Predictions of a model fitted to DFT for known or invented materials:

With ML-DFT-HSE06, we obtain for a silicon substitutional on boron in Na3BP2 (P21/c) (remark: further charges may be stable) a (0/-) level relative to the valence band maximum of 1.52 eV.